{"compound": "monoclinic Ti₂RaO₅", "space_group": "C2", "method": "ML-r²SCAN", "static permittivity": 31.7}
{"compound": "orthorhombic Ba₂CO₄", "space_group": "Pnma", "method": "ML-r²SCAN", "static permittivity": 14.6}
{"compound": "monoclinic LaGe₂SeO₇", "space_group": "C2", "method": "ML-r²SCAN+U and HSE06", "static permittivity": 14.1}
{"compound": "NdTiTaO6", "space_group": "Pna21", "method": "ML-r²SCAN", "static permittivity": 43.2}